Approximate values: calculated results with some random noise added.

Q: What is the approximate HSE06 + SOC barrier height for electrons going from In0.1875Al0.8125As0.5625P0.4375 to In0.1875Ga0.8125As for the In0.1875Al0.8125As0.5625P0.4375–InxGa1−xAs (x = 0.1875) heterointerface on In0.1875Ga0.8125As(110)? A: -0.6 eV.
Density functional theory with approximate DFT (r2SCAN) puts the ΔE_seg (Al0.5Ga0.5As bulk → interface) for interstitial F at the Al0.5Ga0.5As/GaAs(001) interface (0.78 x 10^14 cm^-2) at -0.1 eV.
We report the approximate DFT (r2SCAN) metastable transition level ε(+3/+4) measured from the VBM for O-site N adjacent to H in an interstitial position in cubic scandium oxide (Ia-3) as about 0.33 eV.
Approximate DFT (r2SCAN) predicts the E(Si site, 3rd atomic layer of Si) − E(main interface site) for Mg incorporated on Ge or Si sites at the boundary between the Si0.75Ge0.25 layer and the underlying Si(110) (1.19 x 10^14 cm^-2) (remark: another sort of site lies lower; the alloy is an ordered stand-in) to be about 0.2 eV.
If you need the transition level ε(-2/0) measured from the VBM for La-site Zr adjacent to a La-site vacancy in hexagonal lanthanum oxide (remark: the host may rearrange around Zr_La–v_La(0)), approximate PBE0 gives 2.0 eV.
What does approximate hybrid DFT (HSE06) give for the E_mig within the (0 0 1) plane of migration of the Zr_La–V_La pair in hexagonal lanthanum oxide (charge state -2)? about 1.84 eV.
The vacancy formation energy (E_vf) that approximate DFT (r2SCAN) assigns to Re migration by the vacancy mechanism in Pt (Fm-3m, fcc, on Pt's site, paired with a vacancy of Pt) is about 0.8 eV.
Estimated n-type Schottky barrier height for the palladium silicide/cadmium selenide (10-10) interface (remark: this method failed a lab check: a barrier's change between two contacts on one III–V crystal; this method failed a lab check: a barrier's change between two nitrides or other such compounds on Si or Ge) (approximate r2SCAN with HSE06 band edges): about 0.8 eV.
We report the approximate r2SCAN+rVV10 with HSE06 band edges barrier height for electrons going from SnS to CH for a bilayer with CH on top of tin monosulfide as 1.65 eV.
